compound, space group, method, shear-wave speed cs [km/s]
Ac₄As₂TeS, P2/m, ML-r²SCAN+rVV10, 2.18
Ba₂Pt₇O₁₈, P-1, ML-DFT-r2SCAN, 2.75
MgZr₂Al₃Cu₃Ni, Cmm2, ML-DFT-r2SCAN, 3.43
CoTi(PO₄)₂, P1, ML-r²SCAN+U, 3.99
CdAg₂O₃, P-4m2, ML-DFT-r2SCAN, 1.44
Ta₃VB₄C, P3, ML-DFT-r2SCAN, 4.36
YPtCuSi2, I-4m2, ML-DFT-r2SCAN, 2.89
Tl2RuF6, Pmmn, ML-DFT-r2SCAN, 1.22
Sr₁₆CaIn₄Fe, Pnn2, ML-DFT-r2SCAN, 1.77
Zr3CuNi3Pt, C2/m, ML-DFT-r2SCAN, 2.41
VNbW₂, P4/mmm, ML-DFT-r2SCAN, 2.18
CaCuNiTe₃, P3m1, ML-DFT-r2SCAN, 1.56
Ge₄TeS₃, P-1, ML-r²SCAN+rVV10, 1.99
TaS₃, P2₁/m, ML-r²SCAN+rVV10, 2.34
Ca₃Pt₂Zn₂Se₄, P-3m1, ML-DFT-r2SCAN, 2.01
LiBaScF6, P-31c, ML-DFT-r2SCAN, 2.39
Si3Al4W2, P-62m, ML-DFT-r2SCAN, 3.76
TiVGeZn, P-6m2, ML-DFT-r2SCAN, 3.18
Sm₁₂Al₃BO₂₄, Pnma, ML-r²SCAN+U, 3.11
ZrPd2Ti3, P6/mmm, ML-DFT-r2SCAN, 2.76
Hg₃Al₂HfO₉, P-3m1, ML-DFT-r2SCAN, 2.78
YbAlH₃, Pm-3m, ML-DFT-r2SCAN, 2.98
Sc₅Ni₄Pt, P4/mmm, ML-DFT-r2SCAN, 2.66
Mn₂ZnIn, P4/mmm, ML-DFT-r2SCAN, 2.51
Ag₄AlMg₂, C2/m, ML-DFT-r2SCAN, 2.13
Ge9H10NO12Sc, P-1, ML-r²SCAN+rVV10, 1.95
GaGeO₂, Fm-3m, ML-r²SCAN+U, 2.66
ZrSnTe₄, Cmc2₁, ML-r²SCAN+rVV10, 1.65
Nb₂C₃, Cmcm, ML-DFT-r2SCAN, 4.87
CaSr2GeSe4, P4/mmm, ML-r²SCAN+rVV10, 2.63
BaSrCaYZn₂Ir₄, Imm2, ML-DFT-r2SCAN, 1.87
C₄Sc₅, I4/mmm, ML-DFT-r2SCAN, 4.60